Machine-learning estimates, not calculations

ML-estimated r2SCAN+rVV10 gives the Ta(110)/CaGa₄O₇(110) interface (remark: this method failed a lab check: work of separation) an ideal work of separation of 2.57 J/m2.
ML-estimated r2SCAN+rVV10 predicts that C2/m BiSe2(100) on I4/mmm Ba2ZrO4(001) has an ideal work of separation of 0.77 J/m2.
ML-estimated r2SCAN+rVV10 predicts that the NdCd(100)/GaAs(100) interface (remark: this method failed a lab check: work of separation) has an ideal work of separation of 3.04 J/m2.
ML-estimated r2SCAN+rVV10 predicts that a film of Na(110) on Ti-ended 211 MAX-structured Ti₂SC(0001) (remark: this method has passed no lab check, and failed one on pairs that react) has an ideal work of separation of 1.24 J/m2.
ML-estimated r2SCAN+rVV10 predicts that the Pd₂B(101)/CaPtF₆(011̄2) interface (remark: this method failed a lab check: work of separation) has an ideal work of separation of 0.7 J/m2.
ML-estimated r2SCAN+rVV10 gives the ErAs(100)/NbSi₂(0001) interface an ideal work of separation of 1.89 J/m2.
ML-estimated r2SCAN+rVV10 predicts that Fd-3m HfW2(100) on Fm-3m Cs2SnCl6(111) (remark: this method failed a lab check: work of separation) has an ideal work of separation of 1.73 J/m2.
ML-estimated r2SCAN+rVV10 gives the Mn₃Ga(001)/Zn₂SnO₄(001) [spinel (100)] interface (remark: this method failed a lab check: work of separation) an ideal work of separation of 2.23 J/m2.